# Values estimated by a neural network for materials that may not exist (not first-principles results)

With ML-r2SCAN, we obtain for VPt on ZnS(110) an interfacial energy γ of 1.2 J/m^2.
With ML-r2SCAN, we obtain for a film of VH2 on Si(001), with Sc segregation an interfacial energy γ of 0.7 J/m^2.
With ML-r2SCAN, we obtain for Ti5Sn3 on Si(001), with segregated Y an interfacial energy γ of 0.0 J/m^2.
With ML-r2SCAN, we obtain for Ta2B on H-terminated diamond(001) an interfacial energy γ of 3.4 J/m^2.